Estimated by a model fitted to DFT

| Crystal | Symmetry | Case | Theory | Remark | Result |
|---|---|---|---|---|---|
| wurtzite aluminium nitride | P63mc, no. 186 | Ta–Ta complex (Ta(Al)–Ta(Al)) | estimated hybrid DFT (HSE06) | - | binding energy E_b (E_F at the CBM, positive means attraction) 1.53 eV |
| beta-Ga2O3 | C2/m | La on Ga's site next to interstitial Fe | estimated hybrid DFT (HSE06) | shallow levels aren't counted | ε(+2/+1) − E_v 2.12 eV |